{"compound": "Rb4CsGeP3", "space_group": "P21/c, monoclinic", "method": "ML-r2SCAN+rVV10", "lattice contribution to the thermal conductivity at 300 K (directional average, single isotope per element, r2SCAN + BTE) [W/mK]": 0.4}
{"compound": "a-Nb0.73Zr0.21In0.04Ta0.02O2.355", "method": "ML-r2SCAN+rVV10", "remark": "a learned potential made the glass", "elastic modulus [GPa]": 80}
{"compound": "Ti2HfTl4O8", "space_group": "Cm, monoclinic", "method": "ML-r2SCANh", "remark": "without LO-TO splitting", "highest Γ-point phonon frequency [cm⁻¹]": 811}
{"compound": "TiSr2BaO5", "space_group": "P4/ncc, tetragonal", "method": "ML-r²SCAN", "remark": "without LO-TO splitting", "highest Γ-point phonon frequency [cm⁻¹]": 786}
{"compound": "Sn2Te3", "space_group": "R-3, rhombohedral", "method": "ML-HSE", "clamped-ion dielectric permittivity ε(∞)": 14}
{"compound": "GaMn2AgTe4", "space_group": "I-42m, tetragonal", "system": "neutral missing gallium atom, gallium-rich environment", "method": "ML-r2SCAN+rVV10", "energy of formation [eV]": 2.9}
{"compound": "bilayer Sr(OH)2", "method": "ML-r2SCAN+rVV10", "remark": "this method failed a lab check", "reversible work of separation per unit interface area [J m-2]": 0.48}
{"compound": "Fe4MnGe3", "space_group": "Pm, monoclinic", "method": "ML-r²SCAN", "plasma energy [eV]": 3.4}
{"compound": "TaCsOF4", "space_group": "C2, monoclinic", "method": "ML-rev-vdW-DF2", "estimated E_gap [eV]": 5.1}
{"compound": "AlSBr7", "space_group": "Pc, monoclinic", "system": "(102) surface plane", "method": "ML-r²SCAN", "surface energy σ [J m-2]": 0.1}
{"compound": "In0.3125Ga0.6875As/GaP0.5Sb0.5 on InP(001)", "method": "ML-HSE06+SOC", "remark": "this method failed a lab check", "ΔE_c (second layer relative to the first layer) [eV]": 0.7}
{"compound": "Tl(0001) on HfO2(001) (baddeleyite structure)", "method": "ML-r2SCAN+rVV10 with HSE06 band edges", "φ_Bn [eV]": 1.4}
{"compound": "In6Rb2Ba", "space_group": "I4/mmm, tetragonal", "method": "ML-r²SCAN", "bulk elastic modulus [GPa]": 21}
{"compound": "Ti", "space_group": "P63/mmc", "system": "dilute Mo solute", "method": "ML-r²SCAN", "E_sol relative to the pure solute element [eV]": 0.6}
{"compound": "Pt11Ge6", "space_group": "C222, orthorhombic", "system": "(021) surface plane", "method": "ML-r²SCAN", "surface energy σ [J m-2]": 1.1}
{"compound": "a-La0.52Si0.48OxNy (N/(N+O) = 0.22)", "method": "ML-r2SCAN with HSE06's shift", "remark": "a learned potential made the glass; this method failed a lab check", "estimated Tauc bandgap E_g [eV]": 4.5}